A fitted model's guesses for possibly hypothetical materials

Al2Zn4CdSe6S2 (space group P21) | ML-r2SCAN and r2SCAN+rVV10 | ε_s: 8.7
Au3Cu/4H-SiC (000-1) stack | ML-r2SCAN with HSE06 band edges (remark: this method failed a lab check) | n-type Schottky barrier: 1.29 eV
BeTa2O6 (space group P42/mnm), V_Be^0, Be-rich | ML-r2SCAN meta-GGA | formation energy E_f: 7.79 eV
Ca0.5Pb0.5HfO3/La0.5Bi0.5Sc0.5In0.5O3 on KTaO3(001) | an ML model of a dielectric-dependent hybrid + SOC (remark: this method failed a lab check) | conduction band offset (La0.5Bi0.5Sc0.5In0.5O3 relative to Ca0.5Pb0.5HfO3): -0.48 eV
RhBi (space group P63/mmc) | ML-r2SCAN+rVV10 | predicted bandgap energy: 0.00 eV
Rb2Br (space group P63/mmc), (10-13) surface | ML-r2SCAN meta-GGA | workfunction: 2.04 eV
Y2Rh3Sb (space group P63/mmc), pair of Y_Sb and Sb_Y antisite defects, charge: 0 | ML-r2SCAN meta-GGA | total energy change on exchanging the positions of two nearby atoms: 1.98 eV
monolayer BiOI on Sn(101) | ML-r2SCAN+rVV10 with HSE06 band edges (remark: this method failed a lab check) | n-type Schottky barrier: -0.37 eV
amorphous Sb14Ge74Hf12 | ML-r2SCAN+rVV10 (remark: a learned potential made the glass) | density ρ: 6.60 g/cm^3
interface of β-In0.5Al0.5GaO3 with β-Al1.5In0.25Ga0.25O3 grown on β-Al1.25In0.25Ga0.5O3(−201) | an ML model of a dielectric-dependent hybrid + SOC (remark: this method failed a lab check) | valence band offset (β-Al0.5In0.5GaO3 relative to β-Al1.5In0.25Ga0.25O3): 0.64 eV
a-Mg64Se36 | ML-r2SCAN+rVV10 (remark: a learned potential made the glass) | density ρ: 2.92 g/cm^3
a-Li34As14Te32Se20 | ML-r2SCAN+rVV10 (remark: a learned potential made the glass) | E_form: -0.42 eV atom⁻¹
amorphous 57.6SiO2–17.6Al2O3–12.9CaO–11.8TiO2 (mol%) | ML-r2SCAN+rVV10 (remark: a learned potential made the glass) | density ρ: 2.67 g/cm^3
NaBa3Y(PO4)3F (space group P-3) | ML-r2SCAN meta-GGA | effective hole mass: 11.6 m_0
CaZn3S4 (space group P63/mmc), P_S | ML-HSE06 hybrid DFT (remark: further charges may be stable) | (+1/0) thermodynamic transition level above the valence band edge: 0.52 eV
BeSiAs2 (space group I-42d), Si_Be, in the growth limit that most favours this defect | ML-r2SCAN with HSE06 band edges (remark: further charges may be stable) | formation energy for E_F in the middle of the band gap: 1.37 eV
Cu (111) deposited on Pd-terminated PdCoO2 (0001) (delafossite structure) | ML-r2SCAN+rVV10 (remark: this method failed a lab check) | W_sep: 4.15 J/m²
amorphous 63.9La2O3–36.1HfO2 (mol%) | ML-r2SCAN with HSE06's shift (remark: a learned potential made the glass; this method failed a lab check) | predicted Tauc gap energy E_T: 5.10 eV
VN (100) [Fm-3m]/WSi2 (110) [I4/mmm] junction | ML-r2SCAN+rVV10 (remark: this method failed a lab check) | W_sep: 2.32 J/m²
Ca2Pd3Cu (space group R-3m) | ML-r2SCAN meta-GGA | B_0: 98 GPa
Sr3SnH2 (space group Cmcm), absolute temperature 300 K | ML-r2SCAN meta-GGA | lattice thermal conductivity κ_l in the absence of isotopic disorder: 1.69 W/(m K)
Tl (0001)/1L MoSSe (Se side down) | ML-r2SCAN+rVV10 | unrelaxed separation energy per unit area: 0.46 J/m²
GeSe (100) [Pnma]/TiO2 (101) [I41/amd] stack | ML-r2SCAN+rVV10 with HSE06 band edges | valence band offset (GeSe relative to TiO2): 3.13 eV
HfTa2O7 (space group Pnna) | ML-HSE06 hybrid DFT | predicted bandgap energy: 4.63 eV
Sr2CaTi10ReO22 (space group P21/c) | ML-r2SCAN meta-GGA | enthalpy of formation: -3.17 eV atom⁻¹
Y4Lu2Hf2PtC2N6 (space group I4/mmm) | ML-HSE06 hybrid DFT | predicted bandgap energy: 0.00 eV
CsLiSeO4 (space group P31c) | ML-r2SCAN meta-GGA (remark: without LO-TO splitting) | highest optical phonon frequency at Γ: 934 1/cm
BeFe2Sb2(PO4)6 (space group R-3), (10-14) surface plane, from the bulk band edges | ML-HSE06 hybrid DFT | E_vac − E_VBM: 9.10 eV
amorphous Si7Se93 | ML-r2SCAN+rVV10 (remark: a learned potential made the glass) | density ρ: 4.02 g/cm^3
Mg12In7Sn21Au16 (space group P-4m2) | ML-r2SCAN meta-GGA | plasma frequency: 4.71 eV
Mo10H16C5Cl2O5 (space group P-31c) | ML-HSE06 hybrid DFT | predicted bandgap energy: 2.35 eV
Ca2TiSiN4 (space group Fmm2) | ML-r2SCAN meta-GGA | enthalpy of formation: -1.45 eV atom⁻¹